Estimated by a model fitted to DFT

zinc-blende indium phosphide, V<sub>P</sub>-Mn<sub>i</sub> complex by ML-predicted HSE (remark: shallow levels aren't counted) → transition level ε(+1/0) measured from the VBM 0.9 eV
rock-salt magnesium oxide, C<sub>O</sub>-Be<sub>i</sub> complex by ML-estimated HSE (remark: shallow levels aren't counted) → transition level ε(+2/+1) measured from the VBM 1.88 eV
hafnium oxide (Pca2<sub>1</sub>), vacancy-mediated Y diffusion on the Hf sublattice, polar orthorhombic, charge state -5 by ML-HSE → migration barrier 2.9 eV
4H-SiC (P63mc), interstitial N next to interstitial Na by ML-HSE → pairing energy for N<sub>i</sub><sup>0</sup> + Na<sub>i</sub><sup>+1</sup> ⇌ (N<sub>i</sub>-Na<sub>i</sub>)<sup>+1</sup> (positive if bound) 0.59 eV
alpha-alumina (R-3c), Ni<sub>Al</sub>-H<sub>i</sub> complex by ML-estimated HSE → pairing energy for neutral pair from neutral constituents (positive if bound) 5.17 eV
β-Si3N4 (P63/m), C on Si's site next to Ga on Si's site by surrogate HSE (remark: shallow levels aren't counted) → transition level ε(0/-1) measured from the VBM 1.24 eV
wurtzite aluminum nitride, Nb<sub>Al</sub>-Si<sub>Al</sub> complex by ML-estimated HSE (remark: shallow levels aren't counted) → transition level ε(-1/-2) measured down from the CBM 0.08 eV
rutile germanium dioxide (P4<sub>2</sub>/mnm), Sr-on-Ge substitution neighboring a vanadium interstitial by ML-HSE (remark: shallow levels aren't counted) → transition level ε(+1/0) measured from the VBM 2.85 eV
low quartz (silica), Si<sub>O</sub>-Cu<sub>i</sub> complex by estimated HSE → pairing energy for Si<sub>O</sub><sup>+2</sup> + Cu<sub>i</sub><sup>+2</sup> ⇌ (Si<sub>O</sub>-Cu<sub>i</sub>)<sup>+4</sup> (positive if bound) -1.51 eV
diamond-cubic Ge (Fd-3m), Cl on Ge's site next to Ga on Ge's site by ML-HSE → pairing energy for Cl<sub>Ge</sub><sup>+3</sup> + Ga<sub>Ge</sub><sup>-1</sup> ⇌ (Cl<sub>Ge</sub>-Ga<sub>Ge</sub>)<sup>+2</sup> (positive if bound) 1.39 eV
h-BN (P63/mmc), Ga on B's site next to Nb on B's site by ML-predicted HSE → pairing energy for Ga<sub>B</sub><sup>-1</sup> + Nb<sub>B</sub><sup>-1</sup> ⇌ (Ga<sub>B</sub>-Nb<sub>B</sub>)<sup>-2</sup> (positive if bound) 1.12 eV
ceria (CeO<sub>2</sub>), C<sub>O</sub>-Co<sub>i</sub> complex by ML-predicted HSE (remark: shallow levels aren't counted) → transition level ε(+7/+5) measured from the VBM 1.6 eV
wurtzite GaN (P63mc), In on Ga's site next to Sn on Ga's site by ML-predicted HSE → pairing energy for In<sub>Ga</sub><sup>0</sup> + Sn<sub>Ga</sub><sup>+1</sup> ⇌ (In<sub>Ga</sub>-Sn<sub>Ga</sub>)<sup>+1</sup> (positive if bound) -0.02 eV
IGZO (InGaZnO4) (P2/m, No. 10), Si substitutional on Zn neighboring a B substitutional on Zn, modeled as an ordered alloy by ML-HSE → pairing energy for E<sub>F</sub> = E<sub>v</sub> + E<sub>g</sub>/2 (positive if bound) -0.27 eV
diamond cubic silicon, Ga<sub>Si</sub>-Pd<sub>Si</sub> complex by estimated HSE (remark: shallow levels aren't counted) → transition level ε(0/-1) measured from the VBM 0.78 eV
zinc-blende gallium arsenide, Se<sub>As</sub>-Ti<sub>Ga</sub> complex by estimated HSE → pairing energy for Se<sub>As</sub><sup>+1</sup> + Ti<sub>Ga</sub><sup>0</sup> ⇌ (Se<sub>As</sub>-Ti<sub>Ga</sub>)<sup>+1</sup> (positive if bound) 0.16 eV
monoclinic ZrO2 (P21/c), interstitial Mn next to interstitial O by ML-predicted HSE → pairing energy for n-type limit, E<sub>F</sub> = E<sub>c</sub> (positive if bound) -0.04 eV
carbon (Fd-3m), Be<sub>C</sub>-Nb<sub>C</sub> complex by ML-HSE (remark: shallow levels aren't counted) → transition level ε(0/-1) measured from the VBM 2.35 eV
zircon (ZrSiO<sub>4</sub>), Mg<sub>Zr</sub>-H<sub>i</sub> complex by estimated HSE (remark: shallow levels aren't counted) → transition level ε(+1/-1) measured from the VBM 0.65 eV
yttrium oxide (Ia-3), diffusion of interstitial S, bixbyite, charge state -2 by ML-HSE → migration barrier 1.66 eV
BeO (P63mc), S migration by the interstitial mechanism, wurtzite, charge -2 by ML-r²SCAN → migration barrier 2.35 eV
zinc-blende gallium antimonide, Fe<sub>Ga</sub>-Mn<sub>Ga</sub> complex by estimated HSE (remark: shallow levels aren't counted) → transition level ε(-1/-2) measured from the VBM 0.38 eV
cassiterite (tin dioxide), K<sub>Sn</sub>-Mg<sub>Sn</sub> complex by ML-estimated HSE → pairing energy for K<sub>Sn</sub><sup>0</sup> + Mg<sub>Sn</sub><sup>0</sup> ⇌ (K<sub>Sn</sub>-Mg<sub>Sn</sub>)<sup>0</sup> (positive if bound) 2.43 eV
disilicon dinitride oxide (Cmc2<sub>1</sub>), diffusion of interstitial Fe, orthorhombic, charge state +1 by ML-HSE → migration barrier 0.37 eV
zinc-blende Si<sub>0.5</sub>Ge<sub>0.5</sub>, Se<sub>Si</sub>-Cu<sub>i</sub> complex, ordered alloy structure by surrogate HSE → pairing energy for Se<sub>Si</sub><sup>0</sup> + Cu<sub>i</sub><sup>+1</sup> ⇌ (Se<sub>Si</sub>-Cu<sub>i</sub>)<sup>+1</sup> (positive if bound) 0.6 eV
zinc-blende gallium phosphide, In<sub>Ga</sub>-Lu<sub>Ga</sub> complex by surrogate HSE → pairing energy for neutral pair from neutral constituents (positive if bound) -0.01 eV
β-gallium oxide, C<sub>Ga</sub>-La<sub>Ga</sub> complex by ML-predicted HSE (remark: shallow levels aren't counted) → transition level ε(+2/+1) measured from the VBM 0.65 eV
bixbyite In2O3 (Ia-3), Be on In's site next to interstitial In by ML-HSE → pairing energy for Fermi level at the host's own trapped hole's level (positive if bound) 1.51 eV
CaF2 (Fm-3m), Si migration by the interstitial mechanism, fluorite-type, charge +4 by ML-predicted r²SCAN → migration barrier 2.37 eV
rhombohedral lanthanum aluminate (R-3c), Ta<sub>La</sub>-V<sub>O</sub> complex by estimated HSE → pairing energy for neutral pair from neutral constituents (positive if bound) 0.52 eV
HfSiO4 (I41/amd), La on Hf's site next to Zn on Hf's site by surrogate HSE → pairing energy for La<sub>Hf</sub><sup>-1</sup> + Zn<sub>Hf</sub><sup>-2</sup> ⇌ (La<sub>Hf</sub>-Zn<sub>Hf</sub>)<sup>-3</sup> (positive if bound) -0.42 eV
scandium oxide (Ia-3), diffusion of interstitial Be, bixbyite, charge state +2 by surrogate HSE → migration barrier 1.58 eV